Estimates for ideal, clean interfaces

the TiN(100) (Fm3̄m)/YMg(110) (Pm3̄m) interface was studied in ML-predicted r2SCAN+rVV10, where its work of separation equals 1.8 J/m².
Within ML-predicted r2SCAN+rVV10, the Li(110) (Im3̄m)/PaN(100) (Fm3̄m) interface is found to have a work of separation of 1.3 J/m².